# Machine-learning estimates for known or invented materials

With ML-r2SCAN+rVV10, we obtain for P4/nmm NdOBr(001) on R-3m Ti8C5(01-12) a shortest distance across of 2.71 Å.
With ML-DD-r2SCANH with spin-orbit coupling, we obtain for triclinic In2AlAsSe3 (P1, triclinic) an excess of the least direct gap over the band gap by DD-r2SCANH of 0.003 eV.
Calculations on monoclinic C7H4ONCl (P21, monoclinic) with ML-r2SCAN+rVV10 shifted to the HSE06 gap yield a predicted onset above band gap of 0.066 eV.
Calculations on tetragonal Y4MgSe5 (I4/m, tetragonal) with ML-DFT-r2SCAN yield a colour CIELAB (L*) of 72.1.
Calculations on TaPt9Sn2 (P4/mmm) with ML-DFT-r2SCAN yield a cohesive energy of 5.97 eV/atom.
With ML-DFT-r2SCAN, we obtain for a neutral Fe vacancy in NbFeSb (P4/nmm) (Fe-rich) a unrelaxed formation energy of 0.76 eV.
Calculations on orthorhombic manganese orthotitanate (Pnma, orthorhombic) with ML-r2SCAN+U yield a mean field temperature of 72 K.
Calculations on tetragonal Sc2TmNbO (P4/mmm, tetragonal) with ML-DFT-r2SCAN yield a rms Fermi velocity of 2.96 ×10⁵ m/s.